At the ML-DD-RSH-CAM level, Yᵢ in Y₆Mg₅Sc₄S₂₀ in No. 227 (remark: further charges may be stable) shows a donor level (+/0) above E_v of 3.3 eV.